Estimated by a model fitted to DFT

ML-DFT-HSE06 run on hexagonal La2O3 (P-3m1), N on O's site next to S on O's site finished: pairing energy for N_O⁺³ + S_O⁺⁴ ⇌ (N_O–S_O)⁺⁷ (isolated defects minus complex) = 0.77 eV
ML-estimated DFT-r2SCAN run on CdTe (F-43m), N migration by the interstitial mechanism, zinc-blende, charge 0 finished: migration barrier = 0.79 eV
estimated DFT-r2SCAN run on θ-aluminum oxide, interstitial Sn diffusion, q=+2 finished: migration barrier = 1.23 eV
surrogate DFT-r2SCAN run on tetragonal stannous oxide, interstitial Nb diffusion, q=0 finished: migration barrier = 0.93 eV
ML-predicted DFT-HSE06 run on ceria (cerium dioxide) (Fm-3m), Sr incorporated on the Ce sublattice neighboring an interstitial Li atom (Sr_Ce–Li_i) finished: pairing energy for Sr_Ce⁰ + Li_i⁺¹ ⇌ (Sr_Ce–Li_i)⁺¹ (isolated defects minus complex) = 0.41 eV
ML-DFT-HSE06 run on HfZrO4 (Pc), S on O's site next to Sc on Hf's site, an ordered alloy (remark: shallow levels aren't counted) finished: trap level Et − Ev (+1/-1) = 2.37 eV
ML-estimated DFT-HSE06 run on 2H-tungsten diselenide (P63/mmc), Ba incorporated on the W sublattice neighboring P incorporated on the W sublattice (Ba_W–P_W) (remark: shallow levels aren't counted) finished: trap level Et − Ev (-1/-2) = 1.04 eV
ML-estimated DFT-HSE06 run on zinc-blende SiGe, Mg incorporated on the Ge sublattice neighboring an interstitial Li atom (Mg_Ge–Li_i), long-range-ordered alloy finished: pairing energy for EF = Ev + Eg/2 (isolated defects minus complex) = 0.95 eV